| Compound | Method | Result |
|---|---|---|
| GaAsO₄ (011̄2) grown on MgSiAs₂ (101) | ML-r2SCAN+rVV10 with HSE06 band edges | conduction band lineup (GaAsO₄ measured from MgSiAs₂) -0.08 eV |
| Fdd2 Sr3P4(100) on Amm2 BaTiO3(100), fit 2 | ML-r2SCAN+rVV10 with HSE06 band edges | conduction band lineup (Sr₃P₄ measured from BaTiO₃) 0.91 eV |
| C2/m Ga2O3(100) on C2/m MgMoO4(010) | ML-r2SCAN+rVV10 with HSE06 band edges | conduction band lineup (Ga₂O₃ measured from MgMoO₄) -0.92 eV |
| Pm-3m K3AuO(110) on P213 ZrOS(100) | ML-r2SCAN+rVV10 with HSE06 band edges | conduction band lineup (K₃AuO measured from ZrOS) -1.53 eV |
| ZnSe (110) grown on CuSbS₂ (001) | ML-r2SCAN+rVV10 with HSE06 band edges | conduction band lineup (ZnSe measured from CuSbS₂) 0.42 eV |
| P212121 GeF2(011) on P42/mnm MgF2(100) | ML-r2SCAN+rVV10 with HSE06 band edges | conduction band lineup (GeF₂ measured from MgF₂) -0.71 eV |
| R3m GeTe(11-20) on F-43m TiPtSn(110) | ML-r2SCAN+rVV10 with HSE06 band edges | conduction band lineup (GeTe measured from TiPtSn) -0.22 eV |
| K₃Bi (0001) grown on monoclinic Al₂O₃ (100) | ML-r2SCAN+rVV10 with HSE06 band edges | conduction band lineup (K₃Bi measured from Al₂O₃) -1.30 eV |